Values estimated by a neural network (not first-principles results):

Q: What does ML-r²SCAN+rVV10 give for C2/c Ta6S(100) on P42/nmc HfO2(100) (remark: this method failed a lab check)?
A: The ideal work of separation is 2.3 J m-2.

Task: estimate the ML-r²SCAN+rVV10 result for orthorhombic Ag3PS4(110) covered by cubic MgPd(100) (remark: this method failed a lab check).
Answer: ideal work of separation 1.6 J m-2

Q: What does ML-r²SCAN+rVV10 give for tetragonal CuGaTe2(103) covered by C49 ZrSi2(001) (remark: this method failed a lab check)?
A: The ideal work of separation is 1.2 J m-2.

Task: estimate the ML-r²SCAN+rVV10 result for rhombohedral SnSb2Te4(0001) covered by α-Ta(110) (remark: this method failed a lab check).
Answer: ideal work of separation 2.2 J m-2

Q: What does ML-r²SCAN+rVV10 give for cubic MgSe2(100) covered by cubic CaO(100) (remark: this method failed a lab check)?
A: The ideal work of separation is 0.4 J m-2.

Task: estimate the ML-r²SCAN+rVV10 result for hexagonal Mg(10-10) covered by TiO2(100) [P42/mnm], coincidence cell 3 (remark: this method failed a lab check).
Answer: ideal work of separation 1.6 J m-2

Q: What does ML-r²SCAN+rVV10 give for D88 Ti5Si3(10-10) covered by cubic PbTe(100) (remark: this method failed a lab check)?
A: The ideal work of separation is 2.3 J m-2.

Q: What does ML-r²SCAN+rVV10 give for rhombohedral Ga2O3(01-12) covered by tetragonal CuGaS2(110), coincidence cell 2 (remark: this method failed a lab check)?
A: The ideal work of separation is 1.0 J m-2.

Task: estimate the ML-r²SCAN+rVV10 result for trigonal AlPO4(10-10) covered by orthorhombic BaCO3(100) (remark: this method failed a lab check).
Answer: ideal work of separation 1.0 J m-2

Task: estimate the ML-r²SCAN+rVV10 result for Fm-3m Pt(100) on Im-3m K(110) (remark: this method failed a lab check).
Answer: ideal work of separation 1.9 J m-2

Task: estimate the ML-r²SCAN+rVV10 result for cubic GaP(110) covered by tetragonal Pd4Se(001) (remark: this method failed a lab check).
Answer: ideal work of separation 2.6 J m-2

Task: estimate the ML-r²SCAN+rVV10 result for rhombohedral BiI3(01-12) covered by cubic GaSb(111)B, coincidence cell 2 (remark: this method failed a lab check).
Answer: ideal work of separation 0.5 J m-2

Task: estimate the ML-r²SCAN+rVV10 result for rhombohedral RbSmO2(10-14) covered by orthorhombic BiVO4(010), coincidence cell 2 (remark: this method failed a lab check).
Answer: ideal work of separation 0.8 J m-2

Q: What does ML-r²SCAN+rVV10 give for orthorhombic Sr2Si(100) covered by tetragonal Cr5B3(001), coincidence cell 2 (remark: this method failed a lab check)?
A: The ideal work of separation is 2.2 J m-2.

Q: What does ML-r²SCAN+rVV10 give for orthorhombic ZrSi(111) covered by cubic NiAl(111) (remark: this method failed a lab check)?
A: The ideal work of separation is 3.4 J m-2.

Q: What does ML-r²SCAN+rVV10 give for cubic BeSe(110) covered by trigonal La2O2S(0001) (remark: this method failed a lab check)?
A: The ideal work of separation is 0.9 J m-2.

Task: estimate the ML-r²SCAN+rVV10 result for tetragonal BaSrTi2O6(100) [perovskite (110)] covered by hexagonal CrSb(10-10) (remark: this method failed a lab check).
Answer: ideal work of separation 0.8 J m-2

Q: What does ML-r²SCAN+rVV10 give for R-3c Ni3C(10-14) on Fd-3m Ge(111) (remark: this method failed a lab check)?
A: The ideal work of separation is 3.3 J m-2.

Q: What does ML-r²SCAN+rVV10 give for orthorhombic Sr2Sn(001) covered by cubic YIr2(100) (remark: this method failed a lab check)?
A: The ideal work of separation is 2.2 J m-2.

Task: estimate the ML-r²SCAN+rVV10 result for rock-salt TbAs(100) covered by rhombohedral Zr3O(10-11) (remark: this method failed a lab check).
Answer: ideal work of separation 2.0 J m-2

Task: estimate the ML-r²SCAN+rVV10 result for cubic ScAuSn(110) covered by antiperovskite Ti3AlC(111) (remark: this method failed a lab check).
Answer: ideal work of separation 3.4 J m-2

Q: What does ML-r²SCAN+rVV10 give for SrGeF6(11-20) [R-3m] covered by hexagonal K3P(0001) (remark: this method failed a lab check)?
A: The ideal work of separation is 0.4 J m-2.

Task: estimate the ML-r²SCAN+rVV10 result for Fd-3m ZrMo2(100) on I41md NbP(101), fit 3 (remark: this method failed a lab check).
Answer: ideal work of separation 4.5 J m-2

Task: estimate the ML-r²SCAN+rVV10 result for P63mc AlN(11-20) on I-4 Cu2ZnSnS4(100) (remark: this method failed a lab check).
Answer: ideal work of separation 0.9 J m-2